| crystal | functional | remark | unrelaxed work of separation [J/m²] |
|---|---|---|---|
| AlNb gate electrode on amorphous HfO2 | ML-r2SCAN | a learned potential made the glass | 2.15 |
| crystalline OsRh gate electrode on amorphous HfSiO4 | ML-r2SCAN | a learned potential made the glass | 0.84 |